Please note that all values here are machine-learned estimates of the indicated method's results, not actual calculations or measurements. Some random noise has been added.

Surrogate HSE06 binding energy Eb (neutral defects, > 0 is attractive) for the Ni-Cr pair (Ni_i–Cr_i) in zinc blende gallium antimonide (F-43m, cubic): 1.2 eV.
Our surrogate HSE06 estimate of the E$_{b}$ (energy released on pairing) for neutral pair from neutral constituents for a Bi–W defect pair (Bi$_{\mathrm{Sn}}$–W$_{\mathrm{i}}$) in cassiterite (SnO$_{2}$) is about 0.96 eV.
When the Ru–Bi complex (Ru_i–Bi_Ga) in wurtzite GaN (P63mc) is treated with surrogate HSE06, the binding energy (neutral defects, isolated defects minus complex) is 0.3 eV.
Here the E$_b$ (neutral defects, positive if bound) for a defect pair of an interstitial manganese atom and an interstitial vanadium atom in HfO$_2$ (Pca2$_1$, No. 29) is given by surrogate HSE06 as about 0.97 eV.
Surrogate HSE06 binding energy (positive if they attract) (between neutral defects) for the vacancy–Co complex (V(O)–Co(Sn)) in α-SnO: 0.2 eV.
With the surrogate HSE06 functional, the defect binding energy (pair and separate parts all uncharged, positive means bound) for a pair of adjacent defects in single-layer MoSe2 comprising a single Au atom replacing Mo and the Br_Se substitutional defect works out to 2.2 eV.
Density functional theory with surrogate HSE06 puts the binding energy (positive if they attract) (between neutral defects) for a complex of the C interstitial and the Ta interstitial (C(i)–Ta(i)) in beta-Ga2O3 at about 2.10 eV.
Applied to a missing O atom next to a H interstitial defect (V_O–Hᵢ) in Cu₂O (Pn3̄m, cubic), surrogate HSE06 gives the pair binding energy for neutral pair from neutral constituents (energy cost of separating the pair) as 1.11 eV.
For the nearest-neighbour configuration of one Ag atom in place of a host W atom and the Fe adatom in single-layer WS2, the defect-pair binding energy (all species neutral, positive for attraction) expected from surrogate HSE06 is 4.2 eV.
Based on surrogate HSE06, the binding energy (positive if they attract) (between neutral defects) for a vacancy of P next to Cl on P's site in zinc-blende GaP (F-43m) is estimated at 1.64 eV.
Within surrogate HSE06, the E_b for neutral defects (positive if bound) for the P-Pt pair (P_Si–Pt_i) in alpha-quartz silica (P3_221, #154) comes to 2.31 eV.
For hydrogen at the phosphorus position complexed with a zinc interstitial in 3C-GaP, the association energy (isolated defects minus complex) for neutral defects expected from surrogate HSE06 is 2.97 eV.
For a system consisting of the complex formed by H incorporated on the C sublattice and Nb incorporated on the Si sublattice in 4H-carborundum, the surrogate HSE06 pair binding energy (neutral pair from neutral constituents, > 0 is attractive) is about 3.6 eV.
This section concerns B on Ti's site next to Si on O's site in rutile TiO2 (P42/mnm), whose binding energy (positive if they attract) (between neutral defects) in surrogate HSE06 is 1.94 eV.
Result for a vacancy of O next to interstitial Cu in bixbyite In2O3 (Ia-3), surrogate HSE06 level, binding energy Eb for neutral pair from neutral constituents (energy released on pairing): 1.0 eV.
